Estimates, from a fitted model

For each compound: ML-estimated band gap [electronvolts]; ML-estimated characteristic Debye temperature [K]; ML-estimated enthalpy of formation from the elements [eV/atom]; ML-estimated bulk modulus [GPa]; ML-estimated shear modulus G [gigapascals]
CuNb2K3Te12 | 0.73, 150, -0.54, 20.7, 10
CdBiBr0.85I0.15O2 | 2.73, 190, -1.23, 46.8, 21
Na1.96Cu0.04In2GeS6 | 3.10, 210, -0.89, 25.1, 11
EuOF | 3.63, 360, -3.81, 132, 56
Eu3SbN | 0.69, 240, -1.29, 56, 37
Ta4Sb2P4Pb2O25 | 3.54, 350, -2.48, 73, 45
Ag3In3K2S7 | 2.21, 200, -0.76, 33.5, 16
Mn2K2Se3O12 | 3.00, 300, -1.44, 37.9, 20
DyGa3I12 | 2.74, 110, -0.83, 11.2, 6.0
LuSBr | 3.94, 180, -2.24, 27.0, 17
P6_3 GaCoTm3S7 | 1.55, 290, -1.70, 74, 34
AgBO2 | 3.00, 280, -1.70, 65, 19
KSe15 | 1.74, 150, -0.11, 15.4, 8
Co2Cs2O3 | 2.12, 200, -1.39, 35.8, 14
CoNbW3O10 | 1.16, 470, -2.20, 229, 90
Sr4LuO10B3 | 5.99, 400, -3.24, 82, 42
K0.8Na1.2In2GeSe6 | 2.43, 170, -0.81, 20.0, 10
BaB2SiO6 | 7.25, 520, -3.08, 94, 55
Sr3Sc2Se5Cu2S2 | 1.77, 260, -1.77, 57, 31
Sr0.1Pb0.9S | 0.91, 200, -0.67, 51, 28
Zr0.3Ti0.7O2 | 3.46, 620, -3.41, 173, 80
EuBr3O9 | 3.44, 240, -0.63, 35.0, 18
RhOsAlHf | 0.32, 390, -0.90, 243, 130
AgTb2NaSe5 | 1.40, 200, -1.46, 51, 22